Values estimated by a neural network for possibly hypothetical materials:

- PrNi3S4 (Aem2): ML-HSE06 hybrid DFT (remark: 4f levels left out) estimated band gap 0.08 eV
- K2PrCl5 (Pnma): ML-HSEsol (remark: 4f levels left out) estimated band gap 6.01 eV
- Ca6Tb2TaAs3Cl2O6 (I4/mmm): ML-HSE06 hybrid DFT (remark: 4f levels left out) estimated band gap 1.12 eV
- Na2NiTiO4 (P2/m): ML-G0W0 with spin-orbit coupling estimated band gap 3.35 eV
- Rb3K2TlF6 (C2/m): ML-HSE06 hybrid DFT estimated band gap 5.48 eV
- CsRbMgMoO4 (P4/nmm): ML-HSE06 hybrid DFT estimated band gap 1.64 eV
- BaMg3GeN4 (C2/m): ML-HSE06 hybrid DFT estimated band gap 3.09 eV
- SbIrSe (P213): an ML model of an optimally tuned hybrid with spin-orbit coupling estimated band gap 1.60 eV
- LiAlGe2F12 (P-1): ML-DD-r2SCANH with spin-orbit coupling estimated band gap 11.26 eV
- LaW8Pd24 (I4/mmm): ML-HSE06 hybrid DFT estimated band gap 0.00 eV
- CsKSiF6 (P312): ML-HSE06 hybrid DFT estimated band gap 9.08 eV
- LiCd2AlTe4 (I-42m): ML-HSE06 hybrid DFT estimated band gap 2.43 eV